## orthorhombic CaPtO3(001)/cubic BeTe(110) heterointerface
ML-r2SCAN+rVV10 with HSE06 band edges results
VBO (film − the substrate): -1.21 eV

## R-3m RbSmS2(11-20) on I4/m Ba2CaWO6(001)
ML-r2SCAN+rVV10 with HSE06 band edges results
remark: 4f levels left out
VBO (film − the substrate): 1.59 eV

## orthorhombic Gd3GaO6(110)/hexagonal CrSi2(10-10) heterointerface
ML-r2SCAN+rVV10 with HSE06 band edges results
remark: 4f levels left out
VBO (film − the substrate): -3.53 eV

## P21/m Zn3Mo2O9(001) on Pnma BaCu2S2(101)
ML-r2SCAN+rVV10 with HSE06 band edges results
VBO (film − the substrate): -2.69 eV

## orthorhombic ZnGeN2(010)/orthorhombic Sb2Se3(100) heterointerface, fit 2
ML-r2SCAN+rVV10 with HSE06 band edges results
VBO (film − the substrate): -0.98 eV

## hexagonal Na3As(10-11)/orthorhombic LaInO3(100) heterointerface
ML-r2SCAN+rVV10 with HSE06 band edges results
VBO (film − the substrate): 2.70 eV

## orthorhombic LaYO3(100)/cubic AlAs(110) heterointerface
ML-r2SCAN+rVV10 with HSE06 band edges results
VBO (film − the substrate): -2.52 eV

## tetragonal Cu2CdGeTe4(103)/cubic TbNiSb(110) heterointerface
ML-r2SCAN+rVV10 with HSE06 band edges results
remark: 4f levels left out
VBO (film − the substrate): -0.20 eV

## orthorhombic TiP2S6(100)/cubic ZrOS(110) heterointerface
ML-r2SCAN+rVV10 with HSE06 band edges results
VBO (film − the substrate): -0.01 eV

## tetragonal ThOSe(001)/rhombohedral CuInO2(11-20) heterointerface, fit 2
ML-r2SCAN+rVV10 with HSE06 band edges results
VBO (film − the substrate): -0.48 eV

## cubic SrCl2(110)/CaZnOS(010) (Cmcm) heterointerface
ML-r2SCAN+rVV10 with HSE06 band edges results
VBO (film − the substrate): -1.81 eV

## hexagonal WSe2(0001)/orthorhombic MgB7(001) heterointerface
ML-r2SCAN+rVV10 with HSE06 band edges results
VBO (film − the substrate): 0.31 eV